# Properties predicted by machine learning for possibly hypothetical materials (not calculations)

ML-r2SCAN with HSE06 band edges run on Al7 Ga1 O12 (R3̄, No. 148), Si_Al defect (remark: further charges may be stable) finished: acceptor level (-1/0) above E_v = 7.02 eV
ML-HSE06 hybrid DFT run on hafnium triselenide (P2₁/m, No. 11), As_Se defect (remark: further charges may be stable) finished: acceptor level (-1/0) above E_v = 0.52 eV